These calculated values have been blurred a little, so none is exact.

Turning to a TiAl2 contact on H-terminated diamond(111) (remark: this method failed its lab check), the approximate r2SCAN with HSE06 band edges φBp amounts to 0.4 eV.
Estimated change in the band offsets of Si0.5Ge0.5 relative to Si for Pb_Ge or Pb_Si at the Si0.5Ge0.5/Si(110) interface (1.19×10¹⁴ per cm²) (remark: the alloy is an ordered stand-in) (approximate r2SCAN): 0.00 eV.
In approximate r2SCAN with HSE06 band edges, the φBn associated with a Ru2B3 contact on AlAs(001) (remark: this method failed its lab check) is 0.74 eV.
In the case of F on O's site next to Ga on Zr's site in monoclinic ZrO2 (P21/c), the metastable (-/2-) thermodynamic transition level below the conduction band edge from approximate HSE06 is 0.06 eV.
When interstitial H diffusion in bixbyite In2O3 (Ia-3, singly positive) is treated with approximate HSE06, the 3D migration barrier is about 1.1 eV.
We consider the Ge/Si(001) heterostructure with an interfacial Ge or Si atom replaced by Mg (1.69×10¹⁴ per cm²), for which the approximate r2SCAN partitioning energy (bulk Ge minus bulk Si) is about -1.1 eV.
The (0/-) thermodynamic transition level above the valence band edge obtained with approximate HSE06 for a Hf atom occupying a Si lattice site next to a Sn atom occupying a Si lattice site in alpha-quartz SiO2 (P3221) (remark: the host may rearrange around Hf_Si–Sn_Si(-1)) is about 6.6 eV.
For a WSeS/ZrSSe heterobilayer (remark: this method failed a lab check: barrier for holes), we find the approximate r2SCAN+rVV10 with HSE06 band edges valence band discontinuity ΔEv (positive if higher in ZrSSe) to be -0.7 eV.
The table lists the approximate HSE06 association energy for Zn_{In}^{•} + V_{In}^{•} → (Zn_{In}-V_{In})^{••} (positive = bound) for a Zn atom occupying an In lattice site next to an In monovacancy in c-In2O3 (remark: the host may rearrange around Zn_In–v_In(+2); the host may rearrange around Zn_In(+1); the host may rearrange around v_In(+1)) as 1.2 eV.
Approximate r2SCAN (VASP, unrelaxed, k points: 2) puts the ΦBn shift for As substituting for Si in atomic layer 1 of the interface between amorphous Mo0.33Si0.67 and Si (site 2, coordinated by 2 Mo and 3 Si, sample 1) at about 0.0 eV.
If approximate HSE06 is used for a Hf atom occupying a Zr lattice site next to a N atom occupying an O lattice site in m-ZrO2, the resulting (2+/-) thermodynamic transition level above the valence band edge is about 1.5 eV.
